Approximate values from a learned model (not first-principles results):

We ran ML-r2SCAN+U on a (112)-oriented surface of monoclinic GdMnPoO6 (#15) (from the bulk band edges) and found that its ionization potential is 6.28 eV. We ran ML-r²SCAN on the (100) surface of Cs2PaOCl5 (I4mm) (from the bulk band edges) and found that its ionization potential is 6.79 eV. When a (110)-oriented surface of monoclinic Li4Ba3Ge2N6 (#12) (from the bulk band edges) is calculated with ML-HSE06, the ionization potential is 2.63 eV. When a (20-1)-oriented surface of monoclinic BaBiInS4 (#12) (from the bulk band edges) is calculated with ML-HSE06, the ionization potential is 5.59 eV. When a (100)-oriented surface of orthorhombic KAgS5 (#72) (from the bulk band edges) is calculated with ML-HSE06, the ionization potential is 5.61 eV. When the (100) surface of Y3CBr5 (P-1) (from the bulk band edges) is calculated with ML-r2SCAN+rVV10, the ionization potential is 4.64 eV. We ran ML-r2SCAN+rVV10 on a (11-20)-oriented surface of hexagonal CdSe (#186) (from the bulk band edges) and found that its ionization potential is 5.99 eV. When the (2-1-19) surface of Y3GaS6 (R3) (from the bulk band edges) is calculated with ML-HSE06, the ionization potential is 6.68 eV. We ran ML-r²SCAN on a (10-10)-oriented surface of trigonal La3Cd3Ge2PO14 (#150) (from the bulk band edges) and found that its ionization potential is 6.63 eV. We ran ML-HSE06 on a (100)-oriented surface of orthorhombic CaZrS3 (#62) (from the bulk band edges) and found that its ionization potential is 6.64 eV. We ran ML-HSE06 on the (111) surface of Li2PbGeSe4 (Cm) (from the bulk band edges) and found that its ionization potential is 5.64 eV. When a (10-10)-oriented surface of trigonal BaAgCuSiTe4 (#144) (from the bulk band edges) is calculated with ML-HSE06, the ionization potential is 4.91 eV. When a (010)-oriented surface of triclinic AgCsO (#1) (from the bulk band edges) is calculated with ML-HSE06, the ionization potential is 3.52 eV. When a (010)-oriented surface of orthorhombic Ra5As4 (#64) (from the bulk band edges) is calculated with ML-r2SCAN+rVV10, the ionization potential is 3.11 eV. We ran ML-HSE06 on a (100)-oriented surface of orthorhombic Mn3Se2S (#63) (from the bulk band edges) and found that its ionization potential is 5.71 eV. We ran ML-r²SCAN on the (0001) surface of Th2N2Se (P-3m1) (from the bulk band edges) and found that its ionization potential is 5.67 eV. We ran ML-HSE06 on a (001)-oriented surface of orthorhombic Zn2GeP4 (#62) (from the bulk band edges) and found that its ionization potential is 5.25 eV. We ran ML-r²SCAN on a (100)-oriented surface of orthorhombic BaNiV2O7 (#62) (from the bulk band edges) and found that its ionization potential is 6.62 eV. When a (10-11)-oriented surface of trigonal SrCa2As2 (#164) (from the bulk band edges) is calculated with ML-r2SCAN+rVV10, the ionization potential is 3.47 eV. When the (100) surface of BaTi6O11 (Cmc21) (from the bulk band edges) is calculated with ML-r2SCAN+U, the ionization potential is 3.38 eV. When the (10-11) surface of NaErSe2 (R-3m) (from the bulk band edges) is calculated with ML-r²SCAN (remark: 4f levels left out), the ionization potential is 5.18 eV. When a (11-1)-oriented surface of monoclinic InPO4 (#13) (from the bulk band edges) is calculated with ML-r²SCAN, the ionization potential is 8.27 eV. When a (001)-oriented surface of tetragonal LiGa3As2Se2 (#115) (from the bulk band edges) is calculated with ML-r²SCAN, the ionization potential is 3.95 eV. We ran ML-r2SCAN+U on the (001) surface of BaTm2SnO5 (Pnma) (from the bulk band edges) (remark: 4f levels left out) and found that its ionization potential is 3.98 eV.